Surrogate-model predictions

compound & theory & remark & result \\
\hline
R-3m B13C2(01-12) on Pm-3m TlCl(100) & ML-estimated r2SCAN+rVV10 & this method failed a lab check: work of separation & work of separation (WoS) 0.7 J m⁻² \\
A15 Nb$_3$Te (110)/rock-salt NdN (100) & ML-estimated r2SCAN+rVV10 & this method failed a lab check: work of separation & work of separation (WoS) 2.5 J m⁻² \\
tetragonal TaP (101)/orthorhombic GeS (100) & ML-estimated r2SCAN+rVV10 & this method failed a lab check: work of separation & work of separation (WoS) 0.9 J m⁻² \\
Pm-3m NiAl(110) on Pm-3n Mo3Si(100) & ML-estimated r2SCAN+rVV10 & - & work of separation (WoS) 3.8 J m⁻² \\
monoclinic Pd$_7$Se$_2$ (001)/rhombohedral KSmS$_2$ (10-14) & ML-estimated r2SCAN+rVV10 & this method failed a lab check: work of separation & work of separation (WoS) 1 J m⁻² \\
CuZn (110) on NiGe (011) & ML-estimated r2SCAN+rVV10 & this method has passed no lab check, and failed one on pairs that react & interfacial cleavage energy 2.3 J m⁻² \\
La(111) on Ta-ended TaN(0001) (ε-TaN structure) & ML-estimated r2SCAN+rVV10 & this method has passed no lab check, and failed one on pairs that react & interfacial cleavage energy 3.5 J m⁻² \\
cubic Fe (110)/orthorhombic Pt$_3$Ge$_2$ (001) & ML-estimated r2SCAN+rVV10 & - & work of separation (WoS) 3 J m⁻² \\
cubic FeRh (110)/η′-Cu$_6$Sn$_5$ (100) & ML-estimated r2SCAN+rVV10 & - & work of separation (WoS) 2.5 J m⁻² \\
trigonal Ta$_2$C (0001)/cubic YB$_6$ (110) & ML-estimated r2SCAN+rVV10 & - & work of separation (WoS) 4.3 J m⁻² \\
orthorhombic NiSi (001)/tetragonal MoO$_2$ (001) & ML-estimated r2SCAN+rVV10 & - & work of separation (WoS) 2.5 J m⁻² \\
fcc Co (111)/rhombohedral Sb$_2$TeSe$_2$ (0001) & ML-estimated r2SCAN+rVV10 & this method failed a lab check: work of separation & work of separation (WoS) 1.2 J m⁻² \\